ML-r2SCAN+rVV10 gives amorphous W50Ta50 oxide (remark: a learned potential made the glass) a mass per unit volume of 6.22 g/cm³. ML-r2SCAN+rVV10 gives melt-quenched amorphous Lu–Ge–As–Sb (54 at.% Lu, 18 at.% Ge, 25 at.% As and 3 at.% Sb) (remark: a learned potential made the glass) a mass per unit volume of 9.68 g/cm³. ML-r2SCAN+rVV10 gives amorphous In50As9Sb41 (remark: a learned potential made the glass) a mass per unit volume of 6.49 g/cm³. ML-r2SCAN+rVV10 predicts that melt-quenched amorphous Zr-Nb-O-N (cation ratio Zr:Nb = 68:32, N/(N+O) = 0.54) (remark: a learned potential made the glass) has a mass per unit volume of 5.57 g/cm³. ML-r2SCAN+rVV10 predicts that melt-quenched amorphous TaKOx (Ta:K = 70:30) (remark: a learned potential made the glass) has a mass per unit volume of 6.48 g/cm³. ML-r2SCAN+rVV10 predicts that amorphous Al40In30Mg30 oxide (remark: a learned potential made the glass) has a mass per unit volume of 4.40 g/cm³. ML-DFT (r2SCAN) gives a-Zr–Ti–Ta (72 at.% Zr, 20 at.% Ti and 8 at.% Ta) (remark: a learned potential made the glass) a mass per unit volume of 6.87 g/cm³. ML-r2SCAN+rVV10 gives amorphous Sb15Ag10Te68Se7 (remark: a learned potential made the glass) a mass per unit volume of 6.14 g/cm³. ML-r2SCAN+rVV10 predicts that melt-quenched amorphous P–Se–S (21 at.% P, 7 at.% Se and 72 at.% S) (remark: a learned potential made the glass) has a mass per unit volume of 2.23 g/cm³. ML-r2SCAN+rVV10 predicts that melt-quenched amorphous Zn–Se (9 at.% Zn and 91 at.% Se) (remark: a learned potential made the glass) has a mass per unit volume of 4.30 g/cm³. ML-r2SCAN+rVV10 gives amorphous Hf39Al28Si22Sr11 oxide (remark: a learned potential made the glass) a mass per unit volume of 5.68 g/cm³. ML-r2SCAN+rVV10 predicts that melt-quenched amorphous gallium aluminum oxide (Ga0.66Al0.34O1.5) (remark: a learned potential made the glass) has a mass per unit volume of 4.58 g/cm³. ML-r2SCAN+rVV10 predicts that amorphous Zr68Al13Mg10P9 oxide (remark: a learned potential made the glass) has a mass per unit volume of 4.77 g/cm³. ML-r2SCAN+rVV10 gives amorphous Y15Se85 (remark: a learned potential made the glass) a mass per unit volume of 4.52 g/cm³. ML-r2SCAN+rVV10 gives amorphous Mg24Te67Se9 (remark: a learned potential made the glass) a mass per unit volume of 5.08 g/cm³. ML-r2SCAN+rVV10 predicts that amorphous Al60Ga21Y19 oxynitride with 50% N (remark: a learned potential made the glass) has a mass per unit volume of 3.99 g/cm³. ML-DFT (r2SCAN) gives a-W–Ta–B (54 at.% W, 8 at.% Ta and 38 at.% B) (remark: a learned potential made the glass) a mass per unit volume of 15.77 g/cm³. ML-r2SCAN+rVV10 predicts that melt-quenched amorphous Ga–Ge–Se (28 at.% Ga, 14 at.% Ge and 58 at.% Se) (remark: a learned potential made the glass) has a mass per unit volume of 4.71 g/cm³. ML-r2SCAN+rVV10 gives amorphous Si63La20Ca17 oxide (remark: a learned potential made the glass) a mass per unit volume of 3.46 g/cm³. ML-r2SCAN+rVV10 gives melt-quenched amorphous Si-Zr-O-N (cation ratio Si:Zr = 87:13, N/(N+O) = 0.05) (remark: a learned potential made the glass) a mass per unit volume of 2.59 g/cm³. ML-r2SCAN+rVV10 gives melt-quenched amorphous Mg-Si-O-N (cation ratio Mg:Si = 55:45, N/(N+O) = 0.15) (remark: a learned potential made the glass) a mass per unit volume of 2.86 g/cm³. ML-r2SCAN+rVV10 predicts that melt-quenched amorphous Zr-Ti-O-N (cation ratio Zr:Ti = 61:39, N/(N+O) = 0.5) (remark: a learned potential made the glass) has a mass per unit volume of 5.13 g/cm³. ML-r2SCAN+rVV10 predicts that amorphous Zr55Hf39La6 oxynitride with 12% N (remark: a learned potential made the glass) has a mass per unit volume of 7.17 g/cm³. ML-r2SCAN+rVV10 predicts that melt-quenched amorphous Ta-O-N (N/(N+O) = 0.45) (remark: a learned potential made the glass) has a mass per unit volume of 8.88 g/cm³. ML-r2SCAN+rVV10 gives melt-quenched amorphous gallium silicon oxide (Si/(Ga+Si) = 0.2) (remark: a learned potential made the glass) a mass per unit volume of 4.50 g/cm³. ML-r2SCAN+rVV10 gives amorphous Al70Hf17Si13 oxide (remark: a learned potential made the glass) a mass per unit volume of 4.39 g/cm³. ML-r2SCAN+rVV10 predicts that melt-quenched amorphous TaAlOx (Ta:Al = 52:48) (remark: a learned potential made the glass) has a mass per unit volume of 6.03 g/cm³. ML-DFT (r2SCAN) predicts that a-Ti–In–Nb (49 at.% Ti, 31 at.% In and 20 at.% Nb) (remark: a learned potential made the glass) has a mass per unit volume of 6.52 g/cm³. ML-r2SCAN+rVV10 predicts that amorphous Si81Zr12C7 oxynitride with 6% N (remark: a learned potential made the glass) has a mass per unit volume of 2.60 g/cm³. ML-r2SCAN+rVV10 gives melt-quenched amorphous zinc tungsten titanium oxide (W/(Zn+W+Ti) = 0.11, Ti/(Zn+W+Ti) = 0.05) (remark: a learned potential made the glass) a mass per unit volume of 5.86 g/cm³. ML-r2SCAN+rVV10 gives melt-quenched amorphous Si–Te–S (26 at.% Si, 47 at.% Te and 27 at.% S) (remark: a learned potential made the glass) a mass per unit volume of 3.75 g/cm³. ML-r2SCAN+rVV10 gives melt-quenched amorphous SnSiInOx (Sn:Si:In = 65:31:4) (remark: a learned potential made the glass) a mass per unit volume of 5.17 g/cm³.